Surrogate-model predictions

Task: estimate the ML-estimated r2SCAN+rVV10 result for RhSi(100)/ThNiSn(100) (remark: this method failed a lab check: work of separation).
Answer: work of separation 3.03 J/m^2

Task: estimate the ML-estimated r2SCAN+rVV10 result for TaS2(0001)/CoGa3(111).
Answer: work of separation 1.21 J/m^2

Q: What does ML-estimated r2SCAN+rVV10 give for a Ca(001) coating on PtSi(210) (remark: this method has passed no lab check, and failed one on pairs that react)?
A: The work of separation is 2.58 J/m^2.

Q: What does ML-estimated r2SCAN+rVV10 give for CdTe(100)/AgAlTe2(101)?
A: The work of separation is 0.46 J/m^2.

Task: estimate the ML-estimated r2SCAN+rVV10 result for a Ti(0001) coating on Li-ended LiAlO2(101) (remark: this method failed a lab check: a work of adhesion's change between two substrates).
Answer: work of separation 1.35 J/m^2

Q: What does ML-estimated r2SCAN+rVV10 give for Cu2GeTe3(121)/MnPt(101)?
A: The work of separation is 1.62 J/m^2.

Q: What does ML-estimated r2SCAN+rVV10 give for an Ag(001) coating on Zr-ended ZrB2(0001) (remark: this method has passed no lab check, and failed one on pairs that react)?
A: The work of separation is 3.29 J/m^2.

Q: What does ML-estimated r2SCAN+rVV10 give for Cmc21 Al4CO4(110) on P-3m1 CaI2(0001)?
A: The work of separation is 0.17 J/m^2.

Q: What does ML-estimated r2SCAN+rVV10 give for SmRh(100)/ZnTiO3(0001) (remark: this method failed a lab check: work of separation)?
A: The work of separation is 2.47 J/m^2.

Task: estimate the ML-estimated r2SCAN+rVV10 result for Ir(110)/TaSb2(10-1).
Answer: work of separation 3.39 J/m^2

Q: What does ML-estimated r2SCAN+rVV10 give for a Mg(0001) coating on PdSi(011) (remark: this method has passed no lab check, and failed one on pairs that react)?
A: The work of separation is 1.99 J/m^2.

Q: What does ML-estimated r2SCAN+rVV10 give for a TiN(001) coating on Si-ended La2SiO5(010) (remark: this method failed a lab check: a work of adhesion's change between two substrates)?
A: The work of separation is 1.09 J/m^2.

Task: estimate the ML-estimated r2SCAN+rVV10 result for a Zr(0001) coating on TaB(101) (remark: this method has passed no lab check, and failed one on pairs that react).
Answer: work of separation 4.26 J/m^2

Task: estimate the ML-estimated r2SCAN+rVV10 result for NbGa3(001)/tetragonal YSi2(001).
Answer: work of separation 3.56 J/m^2

Task: estimate the ML-estimated r2SCAN+rVV10 result for an Ir(111) coating on WO3(001) (remark: this method failed a lab check: a work of adhesion's change between two substrates).
Answer: work of separation 0.71 J/m^2

Q: What does ML-estimated r2SCAN+rVV10 give for LiH(100)/VFeSb(100)?
A: The work of separation is 1.29 J/m^2.

Q: What does ML-estimated r2SCAN+rVV10 give for GeSe(100)/KBr(100)?
A: The work of separation is 0.29 J/m^2.

Q: What does ML-estimated r2SCAN+rVV10 give for Fm-3m La(111) on F-43m BeSe(111)A (remark: this method failed a lab check: work of separation)?
A: The work of separation is 1.79 J/m^2.

Task: estimate the ML-estimated r2SCAN+rVV10 result for Pm-3m ScPd3(100) on I-42d CuInSe2(101) (remark: this method failed a lab check: work of separation).
Answer: work of separation 2.08 J/m^2

Q: What does ML-estimated r2SCAN+rVV10 give for MgO2H2(0001)/Ca2Pt3O8(0001)?
A: The work of separation is 1.15 J/m^2.

Q: What does ML-estimated r2SCAN+rVV10 give for Ir2Si(001)/Ca3PN(110) (remark: this method failed a lab check: work of separation)?
A: The work of separation is 2.21 J/m^2.

Q: What does ML-estimated r2SCAN+rVV10 give for Fm-3m Rh(100) on R-3m Ba3As2O8(01-12) (remark: this method failed a lab check: work of separation)?
A: The work of separation is 0.96 J/m^2.

Q: What does ML-estimated r2SCAN+rVV10 give for HfC(100)/HoHg(100)?
A: The work of separation is 2.47 J/m^2.

Q: What does ML-estimated r2SCAN+rVV10 give for a Ce(111) coating on ZnAl2O4(001) (remark: this method failed a lab check: a work of adhesion's change between two substrates)?
A: The work of separation is 1.9 J/m^2.